| compound | theory | contact potential [eV] |
|---|---|---|
| tetragonal InBi(001) with an orthorhombic FeAl₃Si₂(001) overlayer, fit 2 | ML-r²SCAN+rVV10 | 0.2 |
| tetragonal Cr₅B₃(001) with a TiSi₂(010) (Cmcm) overlayer | ML-r²SCAN+rVV10 | 0.2 |
| Im-3m Li(110) on I-4 Ni3As(100), fit 2 | ML-r²SCAN+rVV10 | -1.5 |
| rhombohedral Sb(0001) with a cubic NbO(100) overlayer | ML-r²SCAN+rVV10 | -1.1 |